Approximate values: calculated results with some random noise added.

The (0/-) thermodynamic transition level above the valence band edge for a substitutional Zn impurity at the Ga site adjacent to a substitutional Zn impurity at the Ga site in β-gallia (C2/m, monoclinic), according to approximate r2SCAN meta-GGA, is 0.1 eV.
With approximate r2SCAN meta-GGA, the segregation energy normalised per defect for a (11-23) grain boundary in Ru with its roomy atom taken out and O for its tight atom is -1.58 eV.
For a system consisting of Si0.5Ge0.5 on (111) Si with Zn substitution for either Ge or Si at the interface (1.95×10¹⁴ per cm²) (remark: the alloy is an ordered stand-in), the approximate HSE06 hybrid DFT energy with respect to the main interfacial site when replacing silicon in the first atomic layer of Si0.5Ge0.5 is about 0.00 eV.
Next is the GaAs–In0.25Al0.4375Ga0.3125As0.5P0.5 heterointerface on a (001) GaAs substrate, where approximate HSE06 + spin-orbit coupling puts the conduction-band offset (In0.25Al0.4375Ga0.3125As0.5P0.5 minus GaAs) at about 0.22 eV.
Using approximate HSE06 hybrid DFT, we find that the pairing energy for neutral defects (positive = bound) for a substitutional O impurity at the P site adjacent to a substitutional O impurity at the P site in ZB indium(III) phosphide is about 0.82 eV.
What does approximate r2SCAN meta-GGA give for the ΔE vs. main interface site (Si site, Si interior) of Bi in place of Si at the interface of GaP on Si(001) (1.69×10¹⁴ per cm²)? -0.05 eV.
Going by approximate HSE06 hybrid DFT, the (0/-) thermodynamic transition level above the valence band edge for a vacancy on the Ga sublattice adjacent to a substitutional W impurity at the In site in indium gallium zinc oxide (P2/m, monoclinic, an ordered alloy) (remark: W_In–v_Ga(0) can rearrange into a lower defect; W_In–v_Ga can rearrange into a lower defect) should be about 2.79 eV.
According to approximate r2SCAN+rVV10 with HSE06 band edges, the valence-band offset (ZrS2 minus SbI3) for SbI3 on ZrS2 (remark: this method failed a lab check: barrier for holes) equals about -0.90 eV.
The approximate r2SCAN meta-GGA functional places the metastable (+/0) thermodynamic transition level above the valence band edge for Ge on La's site next to Hf on La's site in hexagonal La2O3 (P-3m1) (remark: the host may rearrange around Ge_La–Hf_La(0)) at about 1.74 eV.
Note that the approximate HSE06 hybrid DFT metastable (2+/+) thermodynamic transition level below the conduction band edge for a substitutional N impurity at the O site adjacent to a substitutional C impurity at the O site in quartz (silicon dioxide) (P3221, trigonal) is 7.4 eV.
In this work, the shift in the Schottky barrier for electrons for sample 2 of the contact of amorphous Mo0.33Si0.67 on silicon with Si replaced by Sb at plane 2, site 4 (4 Si neighbours) at the approximate r2SCAN (Ansatz, on VASP's structure, k points: 4) level is -0.42 eV.
